These notes report only estimates from a machine-learned model of what the named methods would give, not calculations or measurements. Some random noise has been added.

The complex binding energy (sum of the two neutral formation energies minus that of the neutral pair) that ML-predicted HSE06 assigns to the nearest-neighbour pair of interstitial Hf and Na occupying one Ge site in germanium is about 2.9 eV.
With exchange and correlation described by ML-predicted r2SCAN, the segregation energy (final minus initial energy as the dopant leaves the semiconductor interior for the best interface site) for a substitutional B atom in the interfacial region of Fe/Ge(110) (remark: an idealized interface) is -1.6 eV.
The ML-predicted r2SCAN data give the interfacial segregation energy for a substitutional Si atom at the interface that Ge(001) forms with Er5Si3 (remark: an idealized interface) as about -0.2 eV.
In the case of SiGe with an interstitial Ni atom sitting right next to a single N interstitial, the binding energy (neutral pair relative to its separate neutral parts, positive if bound) from ML-predicted HSE06 is 1.49 eV.
The ML-predicted r2SCAN+rVV10 value of the relaxed work of separation (cost per unit area of detaching the film, with the impurity on the more favourable face) for a film of Sn(100) on LiF(001) (rock salt structure) with O impurities at 1.4e15 cm⁻² at the interface (remark: this method failed a lab check: a work of adhesion's change between two substrates) is 0.3 J/m2.
ML-predicted HSE06 | the 1NN complex of substitutional Ru with substitutional Ni in C (Fd-3m) | binding energy (neutral pair relative to its separate neutral parts, positive if bound) | about 0.3 eV
The ML-predicted r2SCAN prediction for the relaxed work of separation of Ta(110) bonded to HfO2(001) (baddeleyite structure) with a sheet density of 1.1e15 B atoms per cm² in between (remark: not checked against measurements) is about 1.0 J/m².
For the segregation energy of Sb occupying one Si site placed at the Li-on-SiGe(110) interface (remark: an idealized interface), ML-predicted r2SCAN yields -1.49 eV.
Applied to substitutional B at the interface of Ge(111) with an overlayer of Y5Ge3 (Mn5Si3 type) (remark: an idealized interface), ML-predicted r2SCAN gives the bulk-to-interface transfer energy (dopant energy at the best interface site minus that in the semiconductor) as -0.8 eV.
The binding energy (cost of moving the two defects far apart, all species neutral) obtained with ML-predicted HSE06 for one Na atom in an interstitial position adjacent to substitutional Si on the Hf site in monoclinic HfO2 is 1.57 eV.
The ML-predicted HSE06 value of the pair binding energy (neutral charge states, negative if unbound) for the 1NN complex of the Cu_Mg substitutional defect with one Al atom in an interstitial position in MgO is about 7.43 eV.
We report the ML-predicted r2SCAN interfacial segregation energy (energy at the preferred interface site, taking the semiconductor interior as zero) for Sc at an interstitial site located at the SiGe(001)/amorphous ScTaO4 boundary (remark: an idealized interface; a learned potential made the glass) as about -4.9 eV.
Note that the ML-predicted HSE06 trap binding energy (last interstitial only, all species neutral, positive if trapped) for an extra Al atom between lattice sites trapped by a vacancy whose nearest neighbours include four Ga in germanium is 3.4 eV.
The ML-predicted HSE06 number for the neutral-pair binding energy of Au at a site normally held by Ge paired with a single Cd atom replacing Ge at nearest-neighbour distance in SiGe, ordered as zinc blende (the real alloy is random) is 0.6 eV.
The ML-predicted r2SCAN result for the dopant segregation energy (positive if the dopant prefers the semiconductor interior to every interface site) of an interstitial Pd atom where ZrGe2 meets SiGe(001) (remark: an idealized interface) is -1.50 eV.
With ML-predicted r2SCAN+rVV10, the film-substrate work of separation (including relaxation, with the impurity remaining on the surface where it is more stable) for Cu3Au(111) on Ni2Si(101) (Co2Si structure) with 4.2e14 atoms/cm² of B where the two meet (remark: this method has passed no lab check, and failed one on pairs that react) is 3.2 J/m².
Within the ML-predicted HSE06 approximation, the pair dissociation energy (energy needed to split the neutral pair into isolated neutral defects) for bulk 2H-WS2 containing the B_W substitutional defect and Cu at an interstitial site as nearest neighbours takes the value 2.02 eV.
Based on ML-predicted HSE06, the pair dissociation energy (energy needed to split the neutral pair into isolated neutral defects) for the nearest-neighbour configuration of the Bi_B substitutional defect and the Ru_B substitutional defect in BN (F-43m) is estimated at 0.00 eV.
